Sc₈Fe₃Sb₉Ru₄ (P1̄) by ML-r²SCAN -> plasma frequency 1.25 eV
Sr₂PdAu₃ (Pmm2) by ML-r²SCAN -> plasma frequency 4.60 eV
BaCa₄Mg₂ (Cmmm) by ML-r²SCAN, from the Fermi surface -> mean plasma frequency 3.18 eV
Ta₂MnB₂ (P4/mbm) by ML-r²SCAN -> plasma frequency 3.26 eV
FePtTe₂ (R3m) by ML-r²SCAN+rVV10 -> plasma frequency 3.43 eV
Sc₄O (Pm3̄m) by ML-r²SCAN -> plasma frequency 2.55 eV
Ca₂Mg₄V₃O₁₂ (P3̄1m) by ML-r²SCAN -> plasma frequency 0.47 eV
TaCo₅ (P2/m) by ML-r²SCAN -> plasma frequency 3.60 eV
Cu4MgAg5 (P63mc) by ML-r²SCAN -> plasma frequency 7.70 eV
BaNi5Si2 (Immm) by ML-r²SCAN -> plasma frequency 3.46 eV
Sr2RhO4 (P4122) by ML-r²SCAN -> plasma frequency 0.52 eV
Hf₄MnCuP₂ (Pm) by ML-r²SCAN -> plasma frequency 2.56 eV
Mg₂Fe₃Ag₃P₄ (C2/m) by ML-r²SCAN -> plasma frequency 1.86 eV
Y2Cu2Sn3H2Ru6 (P1) by ML-r²SCAN -> plasma frequency 2.21 eV
La₂Ni₃Sb₅ (Cmc2₁) by ML-r²SCAN -> plasma energy in r2SCAN 2.48 eV
CoNiBeSi (P4/nmm) by ML-r²SCAN -> plasma frequency 5.39 eV